Estimates, from a fitted model

# ML-estimated formation energy [eV/atom]; ML-estimated highest phonon frequency [meV]; ML-estimated rigidity [GPa]
InCl3 -1.40, 38.3, 7.8
Al15Si3Mo3Os -0.31, 53.8, 83
PbCo(SiO3)2 (C2/c) -2.38, 134, 53
BaCaO2 (P-42_1m) -3.05, 47.9, 48.7
LiBe2BO3F2 -3.09, 181, 47.6
FeI3 -0.30, 26.5, 7.8
CaSb2O4 (C2/m) -2.05, 86.7, 19.5
Ag3SbSe3 -0.18, 26.8, 6.8
InCu -0.07, 26.1, 33.1
Ca5Nb4O15 -3.20, 106, 68
RuIO -0.71, 79.2, 23.2
Co3P -0.40, 53.7, 74
AsF3 -2.19, 85.1, 7.0
Cu2F5 -1.69, 72.8, 23.7
Cs3K(MoO4)2 -2.24, 113, 11.5
CaMgO2 (R-3m) -3.17, 63.5, 96